Surrogate-model predictions

Calculations on Pmn2₁ WTe₂(001)/Fdd2 Y₃Ge₅(010) with ML-predicted r2SCAN+rVV10 yield a work of separation of 0.7 J/m².